Surrogate-model predictions for known or invented materials (not simulated directly):

* CaIn2S4 (Fddd), at 300 K: ML-r²SCAN volumetric specific heat at constant volume 1.54 MJ/(m³ K)
* LuWO$_4$Cl (P-1, triclinic), at a temperature of 300 K: ML-r²SCAN volumetric specific heat at constant volume 1.94 MJ/(m³ K)
* KBiO$_3$ (R-3, rhombohedral), at a temperature of 300 K: ML-r²SCAN volumetric specific heat at constant volume 2.02 MJ/(m³ K)
* Cu$_3$Cr$_8$SnO$_{16}$ (R3m, rhombohedral), at a temperature of 300 K: ML-r²SCAN volumetric specific heat at constant volume 2.91 MJ/(m³ K)
* HfMn$_6$Si$_3$Mo$_2$O$_{20}$ (Cmmm, orthorhombic), at a temperature of 300 K: ML-r²SCAN+U volumetric specific heat at constant volume 2.67 MJ/(m³ K)
* Na$_4$MnCr$_2$MoO$_{12}$ (P1, triclinic), at a temperature of 300 K: ML-r²SCAN+U volumetric specific heat at constant volume 2.76 MJ/(m³ K)
* LiP4N7 (Pnma), at 300 K: ML-r²SCAN volumetric specific heat at constant volume 2.12 MJ/(m³ K)
* CaMg$_4$Te$_5$ (P6$_3$/mmc, hexagonal), at a temperature of 300 K: ML-r²SCAN+rVV10 volumetric specific heat at constant volume 1.44 MJ/(m³ K)
* Sr$_4$P$_6$ON$_{12}$ (I-43m, cubic), at a temperature of 300 K: ML-r²SCAN volumetric specific heat at constant volume 1.90 MJ/(m³ K)
* CrGa2TeO8 (Cmmm), at 300 K: ML-r²SCAN volumetric specific heat at constant volume 2.91 MJ/(m³ K)
* LaBeO$_2$F (P4mm, tetragonal), at a temperature of 300 K: ML-r²SCAN+rVV10 volumetric specific heat at constant volume 2.54 MJ/(m³ K)
* BiP (P6$_3$mc, hexagonal), at a temperature of 300 K: ML-r²SCAN volumetric specific heat at constant volume 1.36 MJ/(m³ K)